Output of a DFT surrogate for known or invented materials

monoclinic Mg(AuF$_4$)F [C2/c, #15], (110)-oriented surface by ML-r2SCAN+U+rVV10 => E$_{vac}$ − E$_{VBM}$ 9.29 eV
tetragonal Mg$_2$SiS$_4$ [I$\bar{4}$, #82], (110)-oriented surface by ML-r2SCAN meta-GGA => E$_{vac}$ − E$_{VBM}$ 6.54 eV